Q: What does ML-DFT-r2SCAN give for La5TaN6 in C2/m?
A: The bare conduction-electron plasma energy Ep is 3.64 eV.

Task: estimate the ML-DFT-r2SCAN result for NiCu3Hf3 in Ima2.
Answer: bare conduction-electron plasma energy Ep 3.17 eV

Q: What does ML-DFT-r2SCAN give for AlSc2Ge4 in R-3?
A: The bare conduction-electron plasma energy Ep is 3.58 eV.

Q: What does ML-DFT-r2SCAN give for Ga5Rh2Cd5 in C2/m?
A: The bare conduction-electron plasma energy Ep is 4.74 eV.

Q: What does ML-DFT-r2SCAN give for Co3MnTi2 in P6_3/mmc?
A: The bare conduction-electron plasma energy Ep is 2.72 eV.

Q: What does ML-DFT-r2SCAN give for CoNi5S4 in C2?
A: The bare conduction-electron plasma energy Ep is 2.27 eV.

Task: estimate the ML-r2SCAN+rVV10 result for Sc2Th15Ca3Sb12Te8 in C2/m.
Answer: bare conduction-electron plasma energy Ep 2.65 eV

Task: estimate the ML-DFT-r2SCAN result for La2SiTe4PtAu3 in P6/mmm.
Answer: bare conduction-electron plasma energy Ep 2.81 eV